Estimated by a model fitted to DFT

1. cubic diamond (C), Mg on C's site next to Pd on C's site: ML-HSE06 binding energy for E_F pinned at the valence band's top 5.28 eV
2. bulk 2H-WS2, Ba on the W sublattice and one Mo atom in place of a host W atom side by side: surrogate HSE06 binding energy for Ba_W(0) + Mo_W(0) → Ba_W–Mo_W(0) 0.11 eV
3. germanium, complex of Bi replacing a Ge atom and Te in place of one Ge atom: ML-estimated HSE06 binding energy (positive if they attract) (Fermi level at the conduction band's bottom) 0.33 eV
4. silicon, O interstitial and a single Pd atom replacing Si side by side: ML-estimated HSE06 binding energy for all-neutral constituents 0.57 eV
5. bixbyite In2O3 (Ia-3), interstitial Na as a nearest neighbour of substitutional Ca on the In site: ML-predicted HSE06 defect-pair binding energy for Ca_In(-1) + Na_i(+1) → Ca_In–Na_i(0) 0.56 eV
6. wurtzite GaN, Mn occupying one Ga site paired with Mn substituting for Ga at nearest-neighbour distance: ML-predicted HSE06 stabilization energy of the pair in Mn_Ga(0) + Mn_Ga(+1) → Mn_Ga–Mn_Ga(+1) 0.55 eV
7. h-BN, B monovacancy with the K interstitial as its nearest neighbour: ML-predicted HSE06 binding energy (positive if they attract) (v_B(-1) + K_i(+1) → v_B–K_i(0)) 3.18 eV
8. 4H-SiC, F on C's site next to F on C's site: ML-predicted HSE06 binding energy of the neutral pair 2.36 eV
9. monoclinic HfO2 (P21/c), nearest-neighbor pair of niobium at a hafnium site and arsenic replacing an oxygen atom: ML-predicted HSE06 binding energy (positive if they attract) (between neutral defects) 2.31 eV
10. zinc-blende GaAs (F-43m), interstitial F next to interstitial O: surrogate HSE06 binding energy (positive if they attract) (F_i(+1) + O_i(0) → F_i–O_i(+1)) 0.43 eV
11. rock-salt MgO, Sc in place of one Mg atom paired with Zn on the Mg site: ML-HSE06 binding energy of the pair in charge state -1 0.54 eV
12. bulk 2H-MoS2, F on the S site paired with Sb at a Mo site: surrogate HSE06 binding energy (positive if they attract) (F_S(0) + Sb_Mo(-1) → F_S–Sb_Mo(-1)) 0.37 eV